Surrogate-model predictions

Pm-3m ScPt(110) on Cmcm Sr3Sn2O7(100)
functional: surrogate r2SCAN+rVV10
remark: this method failed a lab check: work of separation
work of separation W_sep: 1.25 J/m2

Au(001)/ζ-Fe2N-structured Mo₂C(110) stack
functional: surrogate r2SCAN+rVV10
remark: this method has passed no lab check, and failed one on pairs that react
work of separation W_sep: 3.32 J/m2

Bi₂Al₄O₉(100) on an AlAs(110) substrate
functional: surrogate r2SCAN+rVV10
work of separation W_sep: 1.44 J/m2

Sn(101) on a hexagonal C(0001) substrate
functional: surrogate r2SCAN+rVV10
work of separation W_sep: 0.33 J/m2

LuMg(100) on a PrHg(110) substrate
functional: surrogate r2SCAN+rVV10
work of separation W_sep: 1.97 J/m2

V₅Si₃(100) on a TaAs(001) substrate
functional: surrogate r2SCAN+rVV10
work of separation W_sep: 5.83 J/m2

Fd-3m Gd2Ti2O7(110) on P2/c ScTaO4(110)
functional: surrogate r2SCAN+rVV10
work of separation W_sep: 1.57 J/m2

Ti₄O₅(100) on a K₂PtS₂(011) substrate
functional: surrogate r2SCAN+rVV10
remark: this method failed a lab check: work of separation
work of separation W_sep: 0.72 J/m2

LaScO₃(001) on a Sr₂ZnN₂(001) substrate
functional: surrogate r2SCAN+rVV10
work of separation W_sep: 0.75 J/m2

Zr₃AlN(021) on a Sr₂PdO₃(001) substrate
functional: surrogate r2SCAN+rVV10
remark: this method failed a lab check: work of separation
work of separation W_sep: 1.69 J/m2

Ru(101̄0) on an AuBr(001) substrate
functional: surrogate r2SCAN+rVV10
remark: this method failed a lab check: work of separation
work of separation W_sep: 1.02 J/m2

HoTl(110) on a KSmS₂(101̄4) substrate
functional: surrogate r2SCAN+rVV10
remark: this method failed a lab check: work of separation
work of separation W_sep: 1.02 J/m2